melt-quenched amorphous Hf30Ga55Se15
functional: ML-r²SCAN with HSE06's shift
remark: a learned potential made the glass; this method failed a lab check
predicted Tauc optical gap: 2.14 eV

melt-quenched amorphous Sb13Ge3Te84
functional: ML-r²SCAN with HSE06's shift
remark: a learned potential made the glass; this method failed a lab check
predicted Tauc optical gap: 0.48 eV